Machine-learning estimates, not calculations

Calculations on a phosphorus atom occupying an oxygen site paired with a Si_In substitution in c-In2O3 with ML-HSE06 yield a complex binding energy, P_O(+5) + Si_In(+1) → P_O–Si_In(+6) of 0.28 eV. Calculations on a complex of gallium substituting for oxygen and a S_O substitution in MgO (space group Fm-3m) with ML-estimated HSE06 yield a fixed-charge binding energy (q = +5) of 0.99 eV. Calculations on a N atom at an interstitial site beside a F interstitial in monoclinic HfO2 with ML-HSE06 yield a fixed-charge binding energy (q = +3) of 0.87 eV. With surrogate HSE06, we obtain for a nearest-neighbor pair of interstitial N and a Mn atom at an interstitial site in silicon an energy lowering upon pairing, Mn_i(+1) + N_i(-1) → Mn_i–N_i(0) of 2.37 eV.